* NpNbV2O8 in Pbam: ML-DFT (r2SCAN) bulk elastic modulus 194 GPa
* BP(110)/GaP(110) interface: ML-r2SCAN+rVV10 with HSE06 band edges E<sub>v</sub>(BP) - E<sub>v</sub>(GaP) 0.4 eV
* SnPt<sub>8</sub>Cu<sub>8</sub>Sc<sub>15</sub> in F-43m: ML-DFT (r2SCAN) bulk elastic modulus 120 GPa
* Ca(111) on an antifluorite-structured Na<sub>2</sub>O(111) substrate: ML-r2SCAN+rVV10 (remark: this method failed a lab check) work of separation 0.4 J/m2
* amorphous B43Y36Si21 oxide: ML-r2SCAN+rVV10 (remark: a learned potential made the glass) volumetric mass density 3.5 g/cm^3
* P-3m1 CaMg2Bi2(0001) on P42/nmc ZrO2(101), fit 2: ML-r2SCAN+rVV10 (remark: this method failed a lab check) work of separation 0.8 J/m2
* In24Sn5 in I4/m: ML-DFT (r2SCAN) estimated band gap 0.0 eV
* Zn<sub>3</sub>O<sub>9</sub>S<sub>2</sub> in P2<sub>1</sub>/m, P<sub>O</sub>: ML-hybrid DFT (HSE06) (remark: further charges may be stable) transition level ε(0/1-) measured from the VBM 3.4 eV
* VHgLiO<sub>4</sub> in C2/c, (110) slab: ML-DFT (r2SCAN) E<sub>surf</sub> 0.4 J/m2
* ThCuS<sub>3</sub> in R-3: ML-DFT (r2SCAN) r2SCAN high-frequency relative permittivity 8
* SnS monolayer/TiTe<sub>2</sub> interface: ML-r2SCAN+rVV10 with HSE06 band edges (remark: this method failed a lab check) φ<sub>Bn</sub> 1.7 eV
* Ta<sub>2</sub>ZnNa in Pmmn, (001) slab: ML-r2SCAN+rVV10 work function Φ 2.6 eV
* P63/mmc WS2(0001) on P42/mnm Bi2MgO6(110): ML-r2SCAN+rVV10 with HSE06 band edges E<sub>v</sub>(WS<sub>2</sub>) - E<sub>v</sub>(Bi<sub>2</sub>MgO<sub>6</sub>) 1.4 eV
* BiOI monolayer/TaS<sub>2</sub> interface: ML-r2SCAN+rVV10 with HSE06 band edges (remark: this method failed a lab check) φ<sub>Bn</sub> 1.2 eV
* AlSc<sub>5</sub>Lu<sub>6</sub>O<sub>18</sub> in Cm: ML-DFT (r2SCAN) estimated band gap 4.3 eV
* Rb<sub>4</sub>NpCuS<sub>8</sub> in F-43m: ML-hybrid DFT (HSE06) estimated band gap 0.9 eV
* AgNbO<sub>3</sub>/Y<sub>0.5</sub>La<sub>0.5</sub>LuO<sub>3</sub> heterojunction (substrate: KTaO<sub>3</sub>(001)): an ML model of a dielectric-dependent hybrid + SOC (remark: this method failed a lab check) E<sub>c</sub>(La<sub>0.5</sub>Y<sub>0.5</sub>LuO<sub>3</sub>) - E<sub>c</sub>(AgNbO<sub>3</sub>) 3.9 eV
* melt-quenched amorphous Al<sub>18</sub>Ge<sub>82</sub>: an ML model of a learned potential volumetric mass density 4.6 g/cm^3
* melt-quenched amorphous Bi<sub>0.6</sub>Ba<sub>0.23</sub>Hf<sub>0.17</sub>O<sub>1.47</sub>: ML-DFT (r2SCAN) (remark: a learned potential made the glass) static k value 19
* Ni<sub>5</sub>CuTe<sub>8</sub> in F-43m: ML-DFT (r2SCAN) formation energy per atom -0.2 eV atom⁻¹
* BaCd2Br6 in C2/m: ML-hybrid DFT (HSE06) estimated band gap 4.3 eV
* TiPbSe<sub>4</sub> (2L): ML-r2SCAN+rVV10 (remark: this method failed a lab check) work of separation 0.33 J/m2
* grossite (Al<sub>4</sub>CaO<sub>7</sub>), Cl<sub>O</sub>, in the growth that favours it most: ML-r2SCAN with HSE06 band edges (remark: further charges may be stable) formation energy with the Fermi level at midgap 1.0 eV
* Rh<sub>3</sub>W in Fm-3m, (331) slab: ML-DFT (LDA) work function Φ 4.9 eV
* Li3Co(CO3)(PO4) in P21: ML-r2SCAN+U and HSE06 static k value 6.1
* Ga<sub>0.75</sub>Al<sub>0.25</sub>As/AlSb<sub>0.0625</sub>As<sub>0.9375</sub> heterojunction (substrate: GaP(001)): ML-HSE06 + SOC (remark: this method failed a lab check) E<sub>c</sub>(AlAs<sub>0.9375</sub>Sb<sub>0.0625</sub>) - E<sub>c</sub>(Al<sub>0.25</sub>Ga<sub>0.75</sub>As) -0.5 eV
* Ga<sub>2</sub>In<sub>2</sub>CdMgN<sub>4</sub> in P2: ML-r2SCAN+rVV10 formation energy per atom -0.3 eV atom⁻¹
* CdAl2S4 in Pc, at 300 K: ML-DFT (r2SCAN) isotope-pure lattice thermal conductivity (LTC) 5 W m-1 K-1
* Si(001) covered by CrSi, with interfacial As: ML-DFT (r2SCAN) specific interfacial energy 1.6 J/m2
* Na<sub>4</sub>Si<sub>23</sub> in Pm-3n: ML-r2SCAN, quasi-harmonic to first order r²SCAN orientation-averaged coefficient of linear thermal expansion at 300 K 9 10⁻⁶/K
* HfTe<sub>3</sub>(001) on a Li<sub>3</sub>TaO<sub>4</sub>(010) substrate: ML-r2SCAN+rVV10 with HSE06 band edges (remark: this method failed a lab check) φ<sub>Bn</sub> 3.8 eV
* amorphous Zr68Al17Pb15 oxide: ML-DFT (r2SCAN) (remark: a learned potential made the glass) static k value 21